Estimated by a model fitted to DFT

According to ML-HSE06, the F_i defect directly beside an interstitial Cl atom in 4H-SiC [P63mc] (remark: shallow levels aren't counted) has a +2/0 level relative to the VBM of 0.63 eV.